Properties predicted by machine learning for materials that may not exist:

* (1 0 1)-oriented Bi₂Sr₂O₅ surface (space group P2₁/m): ML-DFT (r2SCAN) ionisation energy 4.78 eV
* Ni2MnF6 (space group P42/mnm), (101) surface: ML-r2SCAN+U ionisation energy 6.51 eV
* (1 0 0)-oriented Ba₂SiO₄ surface (space group Pnma): ML-r2SCAN+rVV10 ionisation energy 4.45 eV
* (0 1 0)-oriented BiSrTe₃ surface (space group P2₁/c): ML-DFT (r2SCAN) ionisation energy 4.75 eV
* Mg2SrF6 (space group Pbcn), (010) surface: ML-r2SCAN+rVV10 ionisation energy 8.59 eV
* (1 1 1̄)-oriented Bi₈TeSe₃S₂O₆ surface (space group P1̄): ML-r2SCAN+D4 ionisation energy 5.00 eV
* (1 0 1̄)-oriented Hg₃Al₆HfBa₂Se₁₀ surface (space group P2₁/m): ML-r2SCAN+rVV10 ionisation energy 4.51 eV
* LaAg5Te4 (space group Immm), (011) surface: ML-DFT (r2SCAN) ionisation energy 5.02 eV
* (101̄4)-oriented FeAgO₂ surface (space group R3̄m): ML-DFT (r2SCAN) ionisation energy 4.94 eV
* (1 0 0)-oriented ZnGeF₆ surface (space group Fm3̄m): ML-DFT (r2SCAN) ionisation energy 10.09 eV
* MgAlF5 (space group Immm), (001) surface: ML-DFT (r2SCAN) ionisation energy 9.74 eV
* (1 5 0)-oriented AlBeGeN₃ surface (space group Cmc2₁): ML-DFT (r2SCAN) ionisation energy 5.88 eV